Note: every value here is a machine-learned estimate of the named method's result; none was calculated or measured. Some random noise has been added.

For the Pt2Ge/silicon (100) interface with an extra W atom between lattice sites (remark: an idealized interface), the energy of segregation (dopant at the optimal interface site minus dopant in the semiconductor) expected from ML-predicted r2SCAN is -1.9 eV.
The binding energy of the complex (neutral defects, positive if bound) that ML-predicted HSE06 assigns to a complex of a missing S atom and Se on the S site (v$_\text{S}$–Se$_\text{S}$) in 2H-tungsten disulfide (P6$_3$/mmc) is about 0.45 eV.
System: the Mn_i defect at the germanium (100) face beneath a layer of iron germanide (remark: an idealized interface); functional: ML-predicted r2SCAN; segregation energy (negative when the best interface site is more stable than a site inside the semiconductor): -2.97 eV.
Method: ML-predicted r2SCAN; property: separation energy per unit area (after relaxation, impurity kept on the side that minimizes the energy); structure: a film of tungsten (110) on niobium carbide (110) (rock salt structure) with 11.8 atoms of F per square nanometre at the interface (remark: not checked against measurements); value: 1.37 J/m^2.
For the P4V cluster in diamond-cubic Ge (Fd-3m) with the Ta interstitial attached, ML-predicted HSE06 gives the interstitial trapping energy (energy before capture minus energy after, neutral charge states throughout) as about 3.08 eV.
In ML-predicted r2SCAN, the minimum segregation energy (interface minus semiconductor interior, at the most favourable site) associated with In on a host lattice site sitting between the titanium monosilicide film and the germanium (110) surface (remark: an idealized interface) is -0.82 eV.
In this work, the binding energy (positive if they attract) (between neutral defects) for the Ru_i–Al_Si complex in zinc-blende Si0.5Ge0.5 (F-43m, no. 216, ordered alloy phase) at the ML-predicted HSE06 level is 1.2 eV.
The ML-predicted r2SCAN interface segregation energy (lowest-energy interface site minus semiconductor bulk site) for Hf3Rh5 on germanium (100) with one N atom in an interstitial position at the interface (remark: an idealized interface) is -2.5 eV.
Going by ML-predicted HSE06, the pairing energy for neutral defects (positive means attraction) for the Re_Si-H_O associate in hafnium(IV) silicate (#141) should be about 1.6 eV.
In this work, the E_bind for neutral defects (positive means attraction) for interstitial W neighboring interstitial Cr in silicon-I at the ML-predicted HSE06 level is about 0.9 eV.
Next is nickel (111)/tungsten trioxide (010) (monoclinic tungsten trioxide structure) with 2.7e14 F atoms per square centimetre between film and substrate (remark: this method failed a lab check: a work of adhesion's change between two substrates), where ML-predicted r2SCAN+rVV10 puts the relaxed work of separation (impurity left on the energetically preferred surface) at 1.0 J/m^2.
